Estimates from a network trained on simulations for possibly hypothetical materials (not first-principles results)

ML-r2SCAN gives a neutral radium monovacancy in Ra12Mn2ZnNi2Ag (#123) (Ra-rich regime) a formation energy of 0.86 eV.

ML-r2SCAN gives a PbNbCrO5(001) slab (#2) an ionization potential of 4.39 eV.

ML-r2SCAN predicts that LaSc3Al4 (Pmma) has a predicted band gap of 0.00 eV.

ML-r²SCAN+rVV10 predicts that CsNa2Ca2Cl7 (#139) has a hole mass of 4.5 m_e.

ML-r²SCAN+rVV10, quasi-harmonic to first order predicts that YGe3 (Pm-3m) has a mean linear thermal expansion at 300 K by r2SCAN of 21.6 10⁻⁶/K.

ML-r²SCAN+rVV10 gives CdGaAlSe4 (#82) (T/K = 300) an isotopically pure lattice thermal conductivity of 5.1 W/(m K).

ML-r²SCAN+rVV10 with HSE06 band edges predicts that P63/mmc Zr(10-11) on P63/mmc SrIn2P2(0001) (remark: this method failed a lab check) has an electron barrier of 0.83 eV.

ML-r2SCAN predicts that Cs2O (Cmcm) (remark: without LO-TO splitting) has a highest zone-center phonon of 271 cm-1.

ML-r²SCAN+rVV10 with HSE06 band edges gives monolayer SnO on Ir(100) (remark: this method failed a lab check) an electron barrier of 2.09 eV.

ML-r2SCAN predicts that a dilute Y solute in Al (I4/mmm) has a heat of solution from its element of -0.85 eV.

ML-r2SCAN gives FeAg8 (#139) a formation energy of 0.14 eV/atom.

ML-r²SCAN with HSE06 band edges gives YAu in contact with Ga2AsSb(110) (remark: this method failed a lab check) an electron barrier of 0.00 eV.

ML-r²SCAN+rVV10 gives the ThNI homobilayer (remark: this method failed a lab check) a work of separation of 0.277 J/m².

ML-r²SCAN+rVV10 predicts that MgBe6O7 (R3) has a formation energy of -2.92 eV/atom.

ML-r2SCAN gives dilute-limit Rh incorporation in face-centered cubic hafnium metal a heat of solution from its element of -0.57 eV.

ML-r²SCAN with HSE06 band edges predicts that ReO3 in contact with 4H-SiC(000-1) (remark: this method failed a lab check) has an electron barrier of 2.09 eV.

ML-r2SCAN gives SrSi on GaN(000-1) an interface energy of 0.86 J/m².

ML-r2SCAN predicts that Cr5Ga (#65) has a shear modulus of 107 GPa.

ML-HSE06 + SOC gives MgS0.9375Te0.0625/In0.1875Al0.8125P on AlAs0.25P0.75(110) (remark: this method failed a lab check) an electron barrier from the first layer into the second of -0.34 eV.

ML-r2SCAN predicts that Sr5B3 (#140) has a mean linear thermal expansion at 300 K of 17.4 ppm/K.

ML-r²SCAN+rVV10 predicts that melt-quenched amorphous SiO2-GeO2 (41 mol% GeO2, balance SiO2) (remark: a learned potential made the glass) has a formation energy of -2.46 eV/atom.

an ML model of a dielectric-dependent hybrid + SOC gives a KNb0.75Sb0.25O3/PbSnO3 heterostructure, coherently strained to (001)-oriented KTa0.75Nb0.25O3 (remark: this method failed a lab check) an electron barrier from the first layer into the second of 0.61 eV.

ML-HSE06 gives lithium on the beryllium site in K2Na4Be2S5 (#136) (remark: further charges may be stable) a transition level above valence band (0/-1) of 0.85 eV.

ML-r²SCAN with HSE06's shift predicts that melt-quenched amorphous La2O3-doped SiO2 (22 mol% La2O3) (remark: a learned potential made the glass; this method failed a lab check) has a predicted Tauc gap of 6.49 eV.

ML-r2SCAN predicts that Mg2In3Ga2Cu3 (#223) has a bulk modulus of 71 GPa.

ML-r²SCAN+rVV10 predicts that (H3O)AsF6 (#2) has a hole mass of 22.9 m_e.

ML-r2SCAN predicts that La4Ni9Rh24 (#12) has a shear modulus of 77 GPa.

ML-r²SCAN+rVV10 with HSE06 band edges predicts that 1L-SnS2 on a Mo(111) electrode (remark: this method failed a lab check) has an electron barrier of 0.77 eV.

ML-r2SCAN predicts that Zr3NiAl2C (#227) has a shear modulus of 106 GPa.

ML-r²SCAN+rVV10 gives 1L-MoSSe (S side down) on an Ir(100) electrode a unrelaxed work of separation of 1.89 J/m².

ML-r²SCAN+rVV10 with HSE06 band edges gives the monoclinic HfSe3(10-1)/trirutile ZnSb2O6(100) heterojunction a valence offset (film less substrate) of 3.23 eV.

an ML model of a dielectric-dependent hybrid + SOC gives a β-Al0.25In0.5Ga1.25O3/β-Al1.25In0.25Ga0.5O3 heterostructure, coherently strained to (−201)-oriented β-AlIn0.5Ga0.5O3 (remark: this method failed a lab check) a hole barrier from the first layer into the second of 0.48 eV.